Surrogate-model predictions

Compound & Method & Remark & Result \\
\hline
tetragonal Mn$_3$Ga(001) grown on rhombohedral MoS$_2$(0001) & ML-r2SCAN+rVV10 & this method failed a lab check: work of separation & interface separation energy 1.4 J m⁻² \\
α-Ta(100) grown on B1 NaI(110) & ML-r2SCAN+rVV10 & this method failed a lab check: work of separation & interface separation energy 0.66 J m⁻² \\
VN(110)–Ce(001) interface & ML-r2SCAN+rVV10 & this method has passed no lab check, and failed one on pairs that react & work of interfacial separation per unit area 3.68 J m⁻² \\
CuZn(110) on Na2O(111) (antifluorite structure) & ML-r2SCAN+rVV10 & this method failed a lab check: a work of adhesion's change between two substrates & work of interfacial separation per unit area 0.74 J m⁻² \\
orthorhombic PdSi(101) grown on α-W(110) & ML-r2SCAN+rVV10 & - & interface separation energy 4.1 J m⁻² \\
ZrSi$_2$(001)–Ba(110) interface & ML-r2SCAN+rVV10 & this method has passed no lab check, and failed one on pairs that react & work of interfacial separation per unit area 1.55 J m⁻² \\
P63/mmc Hf(0001) on I4/mcm Mo5Si3(101) & ML-r2SCAN+rVV10 & - & interface separation energy 4.47 J m⁻² \\
η′-Cu$_6$Sn$_5$(100) grown on trigonal ZrTe$_2$(0001) & ML-r2SCAN+rVV10 & - & interface separation energy 0.54 J m⁻² \\
hexagonal WC(10$\bar{1}$0) grown on rhombohedral CuAlO$_2$(11$\bar{2}$0) & ML-r2SCAN+rVV10 & this method failed a lab check: work of separation & interface separation energy 1.36 J m⁻² \\
trigonal Ti$_2$O(01$\bar{1}$1) grown on orthorhombic GeSe(100) & ML-r2SCAN+rVV10 & this method failed a lab check: work of separation & interface separation energy 1.82 J m⁻² \\
α-Po(100) grown on cubic FeCo(110) & ML-r2SCAN+rVV10 & - & interface separation energy 2.09 J m⁻² \\
tetragonal Mo$_5$Ge$_3$(100) grown on fcc Cu(100) & ML-r2SCAN+rVV10 & - & interface separation energy 2.62 J m⁻² \\
tetragonal CdZnTe$_2$(100) [zincblende (110)] grown on PbFCl-type BaHCl(001) & ML-r2SCAN+rVV10 & - & interface separation energy 0.3 J m⁻² \\
C15 LuIr$_2$(100) grown on tetragonal YB$_4$(001) & ML-r2SCAN+rVV10 & - & interface separation energy 4.54 J m⁻² \\
cubic LiZn(110) grown on tetragonal ZnGeP$_2$(110) & ML-r2SCAN+rVV10 & this method failed a lab check: work of separation & interface separation energy 1.64 J m⁻² \\
orthorhombic SrSn(111) grown on tetragonal MnIr(110) & ML-r2SCAN+rVV10 & - & interface separation energy 2.35 J m⁻² \\